* Hf6MgN (R-3, No. 148): ML-r2SCAN meta-GGA bulk modulus B 112 GPa